Estimates for ideal, clean interfaces

Crystal & Method & Remark & Result \\
\hline
Be(0001) on top of VN(110) & estimated r²SCAN+rVV10 & this method has passed no lab check, and failed one on pairs that react & interfacial cleavage energy 3.07 J/m2 \\
Fm-3m RbCl(100) on Cmcm InBr(010) & estimated r²SCAN+rVV10 & - & work of separation (WoS) 0.27 J/m2 \\
I4/mmm Ba2SnO4(001) on Pm-3m SrZrO3(100) & estimated r²SCAN+rVV10 & - & work of separation (WoS) 2.49 J/m2 \\
P6$_{3}$/mmc CuAlO$_{2}$(10-10)/Pm-3m SrTiO$_{3}$(100) junction & estimated r²SCAN+rVV10 & - & work of separation (WoS) 0.93 J/m2 \\